Estimated by a model fitted to DFT

Calculations on the Na_Hf substitutional defect paired with the Si-on-O substitution at nearest-neighbour distance in polar orthorhombic HfO2 with ML-estimated HSE06 yield an energy released by the reaction Na_Hf(-3) + Si_O(+6) → Na_Hf–Si_O(+3) of 4.49 eV.
Calculations on a vacancy left by a missing Si atom adjacent to Bi on the Si sublattice in 3C-SiC with ML-predicted HSE06 yield a binding energy, neutral complex from neutral partners of 1.95 eV.